Estimates for ideal, clean interfaces

With ML-predicted r2SCAN+rVV10, we obtain for I41/a SrMoO4(001) on I-42m Cu2ZnGeS4(001) a work of separation (WoS) of 0.59 J m⁻².

Calculations on a hexagonal Cr<sub>2</sub>AlC (0001)/rhombohedral Ba<sub>3</sub>As<sub>2</sub>O<sub>8</sub> (0001) stack with ML-predicted r2SCAN+rVV10 (remark: this method failed a lab check: work of separation) yield a work of separation (WoS) of 0.51 J m⁻².

With ML-predicted r2SCAN+rVV10, we obtain for Pm-3m TaIr3(100) on I4/mmm Bi2O2Se(103) (remark: this method failed a lab check: work of separation) a work of separation (WoS) of 2.86 J m⁻².

With ML-predicted r2SCAN+rVV10, we obtain for a L12 ThRh<sub>3</sub> (110)/cubic V<sub>3</sub>Sb (110) stack a work of separation (WoS) of 6.21 J m⁻².

Calculations on an orthorhombic Ba<sub>2</sub>ZnBi<sub>2</sub> (010)/M-LiTa<sub>3</sub>O<sub>8</sub> (110) stack with ML-predicted r2SCAN+rVV10 yield a work of separation (WoS) of 0.73 J m⁻².

Calculations on P6/mmm LaGa2(10-11) on P213 PtAl(110) with ML-predicted r2SCAN+rVV10 yield a work of separation (WoS) of 2.6 J m⁻².

Calculations on a cubic LaCd (110)/orthorhombic perovskite SrRuO<sub>3</sub> (100) stack with ML-predicted r2SCAN+rVV10 yield a work of separation (WoS) of 3.79 J m⁻².

With ML-predicted r2SCAN+rVV10, we obtain for a cubic Mo<sub>3</sub>Ga (100)/hexagonal Ti<sub>2</sub>InN (0001) stack a work of separation (WoS) of 4.62 J m⁻².